ML estimates for possibly hypothetical materials (not simulated directly).

Task: estimate the ML-r2SCAN+rVV10 result for As0.46Pb0.34Se0.2 glass (remark: a learned potential made the glass).
Answer: average coordination number Z 3.9